## K(110) on KBr(001) (rock salt structure)
ML-r²SCAN+rVV10 results
remark: this method failed a lab check
reversible work per unit area to separate the interface into two free surfaces: 0.19 J m-2

## Pt(001) on top of shcherbinaite-structured V₂O₅(001)
ML-r²SCAN+rVV10 results
remark: this method failed a lab check
reversible work per unit area to separate the interface into two free surfaces: 0.71 J m-2

## NiAl(110) on Mo2N(101) (anti-anatase structure)
ML-r²SCAN+rVV10 results
remark: this method failed a lab check
reversible work per unit area to separate the interface into two free surfaces: 3.08 J m-2

## Al(001) on top of thortveitite-structured Sc₂Si₂O₇(110)
ML-r²SCAN+rVV10 results
remark: this method failed a lab check
reversible work per unit area to separate the interface into two free surfaces: 0.67 J m-2

## Cu(001) on top of Ga₂O₃(010) (β-gallia type)
ML-r²SCAN+rVV10 results
remark: this method failed a lab check
reversible work per unit area to separate the interface into two free surfaces: 1.84 J m-2

## Pt(111) on Al-ended Ti2AlN(0001) (211 MAX structure)
ML-r²SCAN+rVV10 results
remark: this method failed a lab check
reversible work per unit area to separate the interface into two free surfaces: 4.99 J m-2

## Ta(110) on CaMoO4(112) (scheelite structure)
ML-r²SCAN+rVV10 results
remark: this method failed a lab check
reversible work per unit area to separate the interface into two free surfaces: 2.18 J m-2

## La(111) on top of Pd-terminated delafossite-structured PdCoO₂(0001)
ML-r²SCAN+rVV10 results
remark: this method failed a lab check
reversible work per unit area to separate the interface into two free surfaces: 4.95 J m-2

## Fe(110) on top of zircon-structured YPO₄(100)
ML-r²SCAN+rVV10 results
remark: this method failed a lab check
reversible work per unit area to separate the interface into two free surfaces: 1.00 J m-2

## Pb(001) on top of orthorhombic perovskite-structured NaTaO₃(010)
ML-r²SCAN+rVV10 results
remark: this method failed a lab check
reversible work per unit area to separate the interface into two free surfaces: 0.33 J m-2

## CoAl(110) on LiCl(001) (rock salt structure)
ML-r²SCAN+rVV10 results
remark: this method failed a lab check
reversible work per unit area to separate the interface into two free surfaces: 0.30 J m-2

## Cd(0001) on top of fluorite-structured SrF₂(111)
ML-r²SCAN+rVV10 results
remark: this method failed a lab check
reversible work per unit area to separate the interface into two free surfaces: 0.35 J m-2

## Sr(111) on top of TaN-terminated ε-Fe2N-structured Ta₂N(−12−11)
ML-r²SCAN+rVV10 results
remark: this method failed a lab check
reversible work per unit area to separate the interface into two free surfaces: 1.78 J m-2

## W(110) on YSi(111) (CrB structure)
ML-r²SCAN+rVV10 results
remark: this method failed a lab check
reversible work per unit area to separate the interface into two free surfaces: 3.42 J m-2

## W(110) on KBr(110) (rock salt structure)
ML-r²SCAN+rVV10 results
remark: this method failed a lab check
reversible work per unit area to separate the interface into two free surfaces: 0.56 J m-2

## Cu₃Au(111) on top of N-terminated ε-Fe2N-structured Ta₂N(0001)
ML-r²SCAN+rVV10 results
remark: this method failed a lab check
reversible work per unit area to separate the interface into two free surfaces: 1.71 J m-2